Estimated by a model fitted to DFT

We ran surrogate HSE06 on a N atom at an interstitial site beside Fe replacing a Ga atom in β-Ga2O3 and found that its pair binding energy for a Fermi level at the conduction band's bottom is -0.1 eV.

When Na substituting for Si directly beside substitutional Re on the Si site in α-quartz SiO2 is calculated with ML-estimated HSE06, the binding energy associated with Na_Si(-1) + Re_Si(+1) → Na_Si–Re_Si(0) is 3.21 eV.

We ran ML-predicted HSE06 on a complex of Na on the Mg site and substitutional Sr on the Mg sublattice in periclase (MgO) and found that its pair binding energy for a Fermi level at the conduction band's bottom is 0.02 eV.

We ran estimated HSE06 on N on Si's site next to S on C's site in 4H-SiC and found that its reaction energy gain for N_Si(0) + S_C(+1) → N_Si–S_C(+1) is 3.08 eV.

We ran estimated HSE06 on As at a site normally held by O in the first coordination shell of one Ga atom in place of a host Si atom in orthorhombic Si2N2O and found that its energy lowering upon pairing, As_O(-1) + Ga_Si(-1) → As_O–Ga_Si(-2) is -0.94 eV.

When substitutional Ag on the Hf site with the P-on-Si substitution as its nearest neighbour in hafnon, HfSiO4 is calculated with ML-estimated HSE06, the energy lowering upon pairing, Ag_Hf(-1) + P_Si(+1) → Ag_Hf–P_Si(0) is 0.69 eV.

We ran ML-HSE06 on a single Mg atom replacing Ga and a vacancy on the N sublattice on neighbouring sites in wurtzite GaN and found that its binding energy at E_F = the valence band's top is 1.5 eV.

When C in place of one La atom beside As replacing an O atom in rhombohedral LaAlO3 is calculated with surrogate HSE06, the binding energy (positive if they attract) (As_O(+3) + C_La(+1) → As_O–C_La(+4)) is 2.77 eV.